CaPtF6 (01-12) [R-3] on an AuSn (10-10) [P63/mmc] substrate; ML-r²SCAN+rVV10 (remark: this method failed a lab check); W_sep 0.63 J m-2
Fd-3m LuIr2(110) on Fd-3m MgAl2O4(100); ML-r²SCAN+rVV10 (remark: this method failed a lab check); W_sep 2.90 J m-2
BaO (100) [Fm-3m] on a CuGaSe2 (110) [I-42d] substrate; ML-r²SCAN+rVV10 (remark: this method failed a lab check); W_sep 0.66 J m-2
SrZrN2 (10-14) [R-3m] on a ZrO2 (100) [Pca21] substrate; ML-r²SCAN+rVV10 (remark: this method failed a lab check); W_sep 1.71 J m-2
NaF (100) [Fm-3m] on an InGaP2 (100) [P-4m2] [zincblende (110)] substrate; ML-r²SCAN+rVV10 (remark: this method failed a lab check); W_sep 0.31 J m-2
Ti5Si4 (100) [P41212] on an As2Se3 (010) [P21/c] substrate; ML-r²SCAN+rVV10 (remark: this method failed a lab check); W_sep 2.49 J m-2
R-3 La4Ti3O12(0001) on Pa-3 PdAs2(110); ML-r²SCAN+rVV10 (remark: this method failed a lab check); W_sep 0.75 J m-2
Bi2Ir2O7 (110) [Fd-3m] on a NbTe4 (100) [P4/mcc] substrate, lattice match 3; ML-r²SCAN+rVV10 (remark: this method failed a lab check); W_sep 0.84 J m-2